Learned estimates of DFT results.

With ML-r2SCAN, we obtain for the (001) surface of TaCrMn in Imma a surface energy of 2.98 J/m2.